According to ML-r2SCAN+rVV10 with HSE06 band edges, Fe(110) on YOF(0001) (rhombohedral oxyfluoride structure) has an electron barrier of 2.7 eV.
At the ML-r2SCAN+rVV10 level, Li6Co4Hg5Sb5Se20 (space group I-42m) shows a hole mass of 2.7 m_e.
At the ML-DFT-r2SCAN level, non-crystalline ZrCoGe (atomic ratio Zr:Co:Ge = 56:4:40) (remark: a learned potential made the glass) shows a density of 6.7 g/cm³.
According to ML-HSE06 + SOC, the GaAs0.3125P0.6875/In0.375Al0.625P heterojunction, coherently strained to (110)-oriented GaP (remark: this method failed a lab check) has an electron barrier from the first layer into the second of -0.5 eV.
According to ML-r2SCAN+rVV10, MgZn2SeI4 (space group P-1) has a bulk modulus of 17 GPa.
According to ML-DFT-r2SCAN, C dissolved in Ni at 700 K has a free energy of segregation to grain boundaries of -0.8 eV.
According to ML-r2SCAN+U, a (011)-oriented Pd(O2)Cl2 surface (space group P-1) has an ionization potential of 7.2 eV.
According to ML-r2SCAN+rVV10, cubic LaMg (100) on an orthorhombic Sr2PdO3 (001) substrate, lattice match 2 (remark: this method failed a lab check) has a work of separation of 1.9 J/m².